{"formula": "Ag", "sg": "Fm-3m", "case": "dilute Al solute", "xc": "ML-r2SCAN", "enthalpy of dissolution of the solute from its elemental form [eV]": -0.16}
{"formula": "TlI(001) (Cmcm)/CdS(111)B (F-43m) heterostructure, lattice match 3", "xc": "ML-r²SCAN+rVV10 with HSE06 band edges", "valence-band offset (TlI minus CdS) [eV]": 0.28}
{"formula": "Al2Sn(BO3)2F2", "sg": "I4_1/amd", "case": "antimony-on-tin substitution", "xc": "ML-HSE06", "remark": "further charges may be stable", "(+1/0) thermodynamic transition level above the valence band edge [eV]": 3.46}
{"formula": "Mg2Ge3O8(10-10)", "sg": "P6_3mc", "xc": "ML-r2SCAN", "meta-GGA (r2SCAN) adsorption energy for *H [eV]": 0.27}